formula  symmetry  functional  predicted least direct gap [eV]
NaSiP₃  P3̄m1, #164  ML-r2SCAN meta-GGA  1.6
Cd₃Sn₂S₇  P1̄, #2  ML-HSE06 hybrid DFT  2.2
Ba₈GaFeAs₄IrSe₇  P1̄, #2  ML-r2SCAN+rVV10  0.6
CsIn₅S₈  C2/m, #12  ML-HSE06 hybrid DFT  2.5
Tl3Ba2NpS6  C2/m  ML-HSE06 hybrid DFT  1.4
C₁₁H₁₆Br₂N₂OPdS  P1̄, #2  ML-HSE06 hybrid DFT  3.5
Cs₂MoO₂F₄  Ama2, #40  ML-r2SCAN meta-GGA  3.9
La₅O₄(IrO₃)₂I₃  C2/m, #12  ML-r2SCAN meta-GGA  0.6
RbAgRuBr₆  C2, #5  ML-r2SCAN+rVV10  0.2
Rb₂Ba₂Se₇  C2/c, #15  ML-r2SCAN+rVV10  1.3
Ba2HgCuF8  P-1  ML-r2SCAN meta-GGA  2.3
ZnCoMn₃O₈  R3̄m, #166  ML-r2SCAN+U  1.5
MgZrRuSn  F4̄3m, #216  ML-r2SCAN meta-GGA  1.5
MgV₁₇Co₃O₄₈  Fddd, #70  ML-r2SCAN+U  1.7
C12H12GdNaO12  C2221  ML-r2SCAN+rVV10  3.1
LiCd2ReO6  P-4m2  ML-r2SCAN+rVV10  2.0
Rb₃ScPu₂S₆  C2/m, #12  ML-r2SCAN+rVV10  0.7
NaBrF₆  R3̄m, #166  ML-r2SCAN meta-GGA  4.1
TeHf2O6  Pbcn  ML-HSE06 hybrid DFT  4.2
Sr2Ca3Y6Sc4O20  Pnma  ML-r2SCAN meta-GGA  4.2
Nb₄Cr₃W₃O₂₈  P3₂, #145  ML-HSE06 hybrid DFT  3.2
AlFe₂Ni₁₀BO₂₁  P1̄, #2  ML-HSE06 hybrid DFT  1.4
Re₆H₁₈I₄N₂Pb  P2₁/c, #14  ML-r2SCAN+rVV10  1.7
CeNiSnO₅  P1̄, #2  ML-HSE06 hybrid DFT  2.9
P₉H₁₂N₄S  P1̄, #2  ML-HSE06 hybrid DFT  3.3
Cs₆K₅Y₃Hf₄Nb₁₂O₄₈  P1̄, #2  ML-HSE06 hybrid DFT  5.3
NaLiGa₂S₄  I4̄, #82  ML-r2SCAN+rVV10  3.4
Ra2InTaS6  C2/m  ML-r2SCAN meta-GGA  1.2
Ba₃As₂S₈  P3̄m1, #164  ML-r2SCAN+rVV10  1.5
Ca₄HgPt₄O₁₁  P1̄, #2  ML-r2SCAN meta-GGA  1.1
K₂VTe₃O₁₂  R3̄m, #166  ML-r2SCAN meta-GGA  0.8
TlScO₂  P4₂/mnm, #136  ML-r2SCAN+U  1.8